Estimates, from a fitted model

The room-temperature ML-estimated average volume per atom of Cl10Cs4OTi2 (space group Pbca) comes to 29.3 Å³.